Output of a DFT surrogate for known or invented materials.

## LiAg2B3Te6 (P2_1), Li–B antisite pair, charge: 0
ML-DFT-r2SCAN results
energy to exchange two nearby atoms: 1.13 eV

## Ca3Lu6Cu6Mo4O30 (P-1)
ML-r²SCAN+U results
formation energy: -2.52 eV/atom

## Na2CdSnSSe3 (Cm), (001) surface
ML-r²SCAN+rVV10 results
surface energy: 0.37 J/m2

## Pt(111) on top of Ni2Si(210) (Co2Si structure)
ML-r²SCAN+rVV10 results
remark: this method failed a lab check
work of separation: 4.15 J/m²

## Ga3O3(PO4) (R3m), Cr substitutional on Ga
ML-r²SCAN with HSE06 band edges results
remark: further charges may be stable
transition level above valence band (+1/0): 2.39 eV

## monolayer PdSe2 on Co(10-10)
ML-r²SCAN+rVV10 results
unrelaxed work of separation: 3.57 J/m²

## MoP(10-11) [P-6m2] deposited on ScSi(010) [Cmcm]
ML-r²SCAN+rVV10 results
remark: this method failed a lab check
work of separation: 2.91 J/m²

## intermetallic CrNi4Cu (P4/mmm)
ML-DFT-r2SCAN results
formation energy: 0.05 eV/atom

## Cs4B2O5 (111) surface (C2/c)
ML-DFT-r2SCAN results
ionization energy: 2.71 eV

## As(0001)–monolayer GaS interface
ML-r²SCAN+rVV10 with HSE06 band edges results
remark: this method failed a lab check
electron barrier: 0.76 eV

## francium ytterbium fluoride (Fr2YbF6) (P-62m)
ML-DFT-HSE06 results
estimated band gap: 0.23 eV

## a-Ti0.41S0.31In0.28
ML-r²SCAN+rVV10 results
remark: a learned potential made the glass
density: 5.22 g/cm³